These calculated values have been blurred a little, so none is exact

According to approximate HSE06, a complex of a F atom occupying a S site and a vacant S site in 2H-MoS2 [P63/mmc] has a binding energy (positive if they attract) (F_S(0) + v_S(0) → F_S–v_S(0)) of 0.03 eV. At the approximate HSE06 level, F on O's site next to a vacancy of Ga in monoclinic Ga2O3 shows an energy of the 0/-1 transition above the valence band top of 1.45 eV.